Surrogate-model predictions (not simulated directly):

Compound  Symmetry  System  Functional  Remark  Result
V4As3 on a cadmium sulfide (0001) substrate  -  -  ML-r2SCAN with HSE06 band edges  this method failed a lab check  barrier height ΦBn 0.06 eV
GaAs0.875P0.125/CdS on GaSb(001)  -  -  ML-HSE06 + SOC  this method failed a lab check  valence band offset ΔEv (positive if lower in CdS) 1.42 eV
KSmSi(CN2)4  P21212, #18  -  ML-DFT (r2SCAN)  -  CBM effective mass 1.97 m_e
ThS2Br2 homobilayer  -  -  ML-r2SCAN+rVV10  this method failed a lab check  work of separation 0.210 J/m2
Hf8GeSi7  P-1, #2  (010) slab  an ML model of the study of adsorption in HSE06 (starting from r2SCAN's structures)  -  Ead of H using HSE06 -0.31 eV
amorphous Ge22Si5Te35Se38  -  -  ML-r2SCAN+D3  a learned potential made the glass  E_form -0.09 eV per atom
Cr  Im-3m, #229  isolated Si solute atom  ML-DFT (r2SCAN)  -  ΔH_sol (elemental solute reference) -0.51 eV
Mg13MnAl3Ir3  P6/mmm, #191  -  ML-DFT (r2SCAN)  -  plasma frequency ωp 3.25 eV
AlN/In0.3125Al0.625Ga0.0625N on GaN(0001)  -  -  ML-HSE06 + SOC  this method failed a lab check  valence band offset ΔEv (positive if lower in In0.3125Al0.625Ga0.0625N) -0.54 eV
Sc2HfPt3SnSb2  Cmc21  -  ML-r2SCAN+rVV10  -  ΔHf -1.14 eV per atom
crystalline V3MoC4 electrode on amorphous hafnium oxide  -  -  ML-DFT (r2SCAN)  a learned potential made the glass; this method failed a lab check  effective metal work function 4.43 eV
amorphous Al0.46Si0.31La0.14Ta0.09O1.75  -  -  an ML model of a learned potential  -  mass per unit volume 3.73 g/cc
P63/mmc V2AlC(0001) on P21/c As2S3(010)  -  -  ML-r2SCAN+rVV10 with HSE06 band edges  this method failed a lab check  barrier height ΦBn 1.69 eV
amorphous Zn0.42In0.35Hf0.23O1.4  -  -  ML-r2SCAN+rVV10  a learned potential made the glass  density (d) 7.14 g/cc
amorphous Ti69H17Si14 at 1.896 g/cm³  -  -  ML-r2SCAN+rVV10  a learned potential made the glass  modulus of elasticity in tension 113 GPa
NiPdCuAl  I-4m2, #119  (001) slab  ML-DFT (r2SCAN)  -  WF 4.45 eV